Output of a DFT surrogate for known or invented materials.

Ta$_3$N$_2$ [Fddd] was studied in ML-DFT-r2SCAN, where its plasma frequency equals 3.59 eV.
Within ML-DFT-r2SCAN, a neutral N vacancy in Mg4LaN5 [I4/m] (N-rich) is found to have a formation energy of -0.48 eV.
Within ML-r²SCAN+rVV10, Ba$_2$CePaP$_4$ [P2/m] is found to have a shear modulus of 37.9 GPa.
La2As [Fd-3m] was studied in ML-DFT-r2SCAN, where its mean linear thermal expansion at 300 K equals 8.9 ppm/K.
MgMnSi$_2$O$_6$ [C2/c] was studied in ML-DFT-r2SCAN, where its shear modulus equals 60 GPa.
the (101) LiTlBr$_4$ surface [Pnna] (from the bulk band edges) was studied in ML-r²SCAN+rVV10, where its ionization energy equals 7.36 eV.
Sr$_8$Al$_9$FeO$_{23}$ [P2$_1$2$_1$2$_1$] was studied in ML-DFT-r2SCAN (remark: without LO-TO splitting), where its highest zone-center phonon equals 923 cm⁻¹.
a Cu (001)/TiN (110) stack was studied in ML-r²SCAN+rVV10 (remark: this method failed a lab check), where its work of separation equals 2.79 J/m².
Within ML-r²SCAN+rVV10, MoSe$_2$ monolayer on a Zn (10$\bar{1}$0) electrode is found to have a unrelaxed work of separation of 0.43 J/m².
Within ML-r²SCAN+rVV10, Cr(110) on PdCoO2(01−12) (delafossite structure) (remark: this method failed a lab check) is found to have a work of separation of 3.45 J/m².
Ni$_5$Cu$_3$ [R$\bar{3}$m] was studied in ML-DFT-r2SCAN, where its bulk modulus equals 197 GPa.
CaMg$_{14}$NiO$_{16}$ [P4/mmm] was studied in ML-r²SCAN+U, where its bulk modulus equals 164 GPa.
the (100) AgNTe$_2$ surface [Cmmm] was studied in ML-RPBE, where its adsorption energy of N by RPBE equals 2.25 eV.
Within ML-r²SCAN with HSE06 band edges, N on Y's site in Li3YN2 [P21/c] (remark: further charges may be stable) is found to have a transition level above valence band (+1/0) of 1.13 eV.
the interface of Ga$_{0.75}$In$_{0.25}$N with Ga$_{0.875}$Al$_{0.125}$N, strained to AlN (0001) was studied in ML-HSE06 + spin-orbit coupling (remark: this method failed a lab check), where its electron barrier from the first layer into the second equals 0.89 eV.
the (100) KRaLuHfSe$_5$ surface [C2] was studied in ML-RPBE, where its adsorption energy of H by RPBE equals 1.11 eV.
ZnSiAsP [P$\bar{1}$] was studied in ML-r²SCAN+rVV10, where its mean lattice thermal conductivity with one isotope of each element at 300 K by the Boltzmann equation in r2SCAN equals 19.3 W/(m K).
In$_8$(BH$_4$)I$_7$ [F$\bar{4}$3m] was studied in ML-DFT-HSE06, where its predicted band gap equals 1.87 eV.
Within ML-DFT-r2SCAN, a neutral vanadium vacancy defect in BaLi$_2$CuV$_2$O$_8$ [P$\bar{1}$] (μ_V at the V-rich limit) is found to have a formation energy of 11.83 eV.
alpha-Tl$_4$CrI$_6$ was studied in ML-r²SCAN+U+rVV10, where its electron effective mass equals 1.27 electron masses.
Ag$_2$PbAs$_2$ [P6$_3$/mmc] was studied in ML-r²SCAN+rVV10, where its predicted band gap equals 0.00 eV.
Within ML-r²SCAN+rVV10, a Pd (001)/tungsten carbide-type TaN (10$\bar{1}$0) stack (remark: this method failed a lab check) is found to have a work of separation of 2.65 J/m².
the (201) SrTb$_2$S$_4$ surface [Pnma] was studied in an ML model of the study of adsorption in HSE06 (starting from r²SCAN's structures), where its adsorption energy of S by HSE06 equals 0.12 eV.
Within ML-r²SCAN+rVV10, P4/mbm Hf3Ge2(100) on Pcca BiGaO3(001) (remark: this method failed a lab check) is found to have a work of separation of 2.68 J/m².